Machine-learning estimates, not calculations

diamond cubic Si (#227), Sb_Si–Naᵢ pair by surrogate hybrid DFT (HSE06) -> association energy (neutral defects, > 0 is attractive) -0.05 eV